Predictions of a model fitted to DFT for known or invented materials:

compound	space group	method	remark	result
amorphous Ge35Sb19Si13Se14Te19	-	an ML model of a learned potential	-	density ρ 4.9 g/cm3
ordered CaIn₂.₅Ga₀.₅	I4/mmm, #139	ML-r²SCAN	-	bulk modulus 44 GPa
film of TaC on F-terminated diamond (001)	-	ML-r2SCAN with HSE06 band edges	this method failed a lab check	Schottky barrier to the conduction band 0.9 eV
a-Ga₇₈Se₂₂	-	ML-HSE	a learned potential made the glass	predicted bandgap without tail states 1.9 eV